1. BaBiFeTiO6 (Pmc21): ML-r2SCAN mean linear CTE at 300 K 10 ppm/K